Estimated by a model fitted to DFT

InGaZnO4 in P2/m, H_i defect paired with one Ag atom in place of a host In atom at nearest-neighbour distance, an ordered alloy by surrogate HSE06 -> stabilization energy of the pair in Ag_In(-2) + H_i(+1) → Ag_In–H_i(-1) 1.32 eV